Machine-learning estimates, not calculations

estimated HSE06 predicts that Ga on C's site next to interstitial H in 4H-SiC has an equilibrium binding energy at the valence band's top of 0.3 eV.

ML-predicted HSE06 gives the first-neighbour pair formed by Cl substituting for O and a single Ga atom replacing O in monoclinic ZrO2 (P21/c) a binding energy associated with Cl_O(+1) + Ga_O(+5) → Cl_O–Ga_O(+6) of -0.07 eV.

ML-estimated HSE06 predicts that a Cu interstitial beside S substituting for Te in zinc-blende CdTe has an association energy for S_Te(0) + Cu_i(+1) → S_Te–Cu_i(+1) of 0.13 eV.

ML-predicted HSE06 predicts that one C atom in an interstitial position as a nearest neighbour of substitutional Li on the Ga site in hexagonal GaN has a complex binding energy, Li_Ga(-1) + C_i(+1) → Li_Ga–C_i(0) of 3.59 eV.

surrogate HSE06 gives one P atom in place of a host Mg atom as a nearest neighbour of a single Sc atom replacing Mg in rock-salt MgO a charge-neutral pair binding energy of 1.97 eV.

ML-predicted HSE06 gives the Ca_Al-O_i pair in alpha-Al2O3 (R-3c) a binding energy of the +1 complex of 1.24 eV.

ML-estimated HSE06 gives a complex of a Sc substitutional and vanadium at an interstitial site in C (Fd-3m, no. 227) an association energy (Fermi level at the conduction band minimum, positive = bound) of 1.33 eV.

ML-predicted HSE06 gives Ta at a site normally held by Ga as a nearest neighbour of Sr substituting for Ga in β-Ga2O3 (C2/m) a complex binding energy, Sr_Ga(-1) + Ta_Ga(+1) → Sr_Ga–Ta_Ga(0) of 0.49 eV.

ML-estimated HSE06 predicts that Hf on Ge's site next to interstitial C in SiGe, ordered as zinc blende (the real alloy is random) has a complex binding energy, Hf_Ge(0) + C_i(-1) → Hf_Ge–C_i(-1) of 0.65 eV.

surrogate HSE06 predicts that a single Se atom replacing O with Ta occupying one Hf site as its nearest neighbour in HfZrO4 (Pc) (an ordered alloy) has a binding energy (positive if they attract) (Fermi level at mid-gap) of 0.35 eV.

ML-estimated HSE06 predicts that the La_Be-Mo_Be pair in bromellite (BeO) has a binding energy of the complex formed via La_Be(-1) + Mo_Be(-1) → La_Be–Mo_Be(-2) of 1.98 eV.

ML-estimated HSE06 predicts that N on the Ge sublattice and Pt substituting for Ge side by side in diamond-cubic Ge (Fd-3m) has a fixed-charge binding energy (q = +1) of 1.1 eV.

ML-predicted HSE06 gives the 1NN complex of the Zn-on-Si substitution with a single P atom replacing Si in hafnon, HfSiO4 a fixed-charge binding energy for P_Si(+1) + Zn_Si(+1) → P_Si–Zn_Si(+2) of -0.07 eV.

estimated HSE06 gives the nearest-neighbour configuration of Ni occupying one Hf site and the Se_O substitutional defect in monoclinic HfO2 a binding energy (positive if they attract) (Ni_Hf(-2) + Se_O(0) → Ni_Hf–Se_O(-2)) of 1.19 eV.

ML-HSE06 gives a N_O substitution paired with interstitial F in tetragonal SnO a binding energy (positive if they attract) (N_O(-1) + F_i(+1) → N_O–F_i(0)) of 0.8 eV.

surrogate HSE06 predicts that Fe on Ti's site next to Ga on Ti's site in rutile TiO2 has an energy released by the reaction Fe_Ti(+1) + Ga_Ti(+1) → Fe_Ti–Ga_Ti(+2) of 0.29 eV.

ML-predicted HSE06 predicts that a nearest-neighbor pair of interstitial F and C substituting for P in zinc-blende GaP has a binding energy associated with C_P(-1) + F_i(-1) → C_P–F_i(-2) of -0.3 eV.

ML-HSE06 predicts that strontium in place of one zinc atom beside an As_O substitution in B4 ZnO has an energy lowering upon pairing, As_O(+3) + Sr_Zn(0) → As_O–Sr_Zn(+3) of 0.68 eV.

surrogate DFT-HSE06 predicts that K in an interstitial position neighboring vanadium in an interstitial position in c-Si has a pair binding energy (EF at the CBM, positive means attraction) of 0.5 eV.

ML-HSE06 predicts that the Ge vacancy with one In atom in place of a host Ge atom as its nearest neighbour in rutile GeO2 has a binding energy (positive if they attract) (In_Ge(-1) + v_Ge(-2) → In_Ge–v_Ge(-3)) of -0.04 eV.

estimated HSE06 predicts that the first-neighbour pair formed by an extra Na atom between lattice sites and interstitial Na in beta-Si3N4 has a stabilization energy of the pair in Na_i(-1) + Na_i(+1) → Na_i–Na_i(0) of 1.65 eV.

ML-HSE06 predicts that substitutional N on the O sublattice next to Si at a Cu site in Cu2O (Pn-3m) has a charge-conserving binding energy for N_O(-1) + Si_Cu(+1) → N_O–Si_Cu(0) of 1.15 eV.

ML-predicted HSE06 predicts that the Ba_Y-Y_O pair in bixbyite Y2O3 has a pair binding energy at total charge -1 of 0.62 eV.

ML-predicted HSE06 predicts that Y on In's site next to interstitial In in bixbyite In2O3 (Ia-3) has a binding energy (attraction positive) for Y_In(0) + In_i(+3) → Y_In–In_i(+3) of 0.53 eV.

estimated HSE06 gives the Lu_In substitutional defect and Nb on the Zn sublattice side by side in InGaZnO4 (P2/m) (an ordered alloy) a binding energy (attraction positive) for Lu_In(0) + Nb_Zn(+2) → Lu_In–Nb_Zn(+2) of 0.12 eV.

ML-predicted HSE06 predicts that a single Si atom replacing As paired with In occupying one Ga site at nearest-neighbour distance in ZB GaAs has a binding energy (positive if they attract) (Fermi level at the valence band's top) of -0.04 eV.

ML-predicted HSE06 gives the As_N-Lu_Al pair in wurtzite AlN (P63mc) a binding energy of the +3 complex of 0.75 eV.

surrogate HSE06 gives an oxygen atom at an interstitial site beside tellurium at an oxygen site in Si2N2O (Cmc21) a binding energy (Fermi level at mid-gap) of 1.39 eV.

surrogate HSE06 predicts that a nearest-neighbor pair of interstitial copper and calcium at a boron site in zinc-blende BAs has a binding energy (positive if they attract) (Ca_B(-1) + Cu_i(+1) → Ca_B–Cu_i(0)) of 0.99 eV.

ML-predicted HSE06 gives F at an As site next to an extra, interstitial Be atom in CuAu-I ordered InGaAs2 (P-4m2) (an ordered alloy) a binding energy when E_F lies at the valence band's top of -0.22 eV.

surrogate HSE06 predicts that a complex of Ga on the Te site and Sn at a Zn site in zinc-blende ZnTe has a binding energy for Ga_Te(-1) + Sn_Zn(+2) → Ga_Te–Sn_Zn(+1) of 1.24 eV.

ML-predicted HSE06 predicts that the first-neighbour pair formed by Zr at a site normally held by La and the Cu_La substitutional defect in hexagonal La2O3 (P-3m1) has a defect-pair binding energy for Cu_La(-2) + Zr_La(-1) → Cu_La–Zr_La(-3) of 0.34 eV.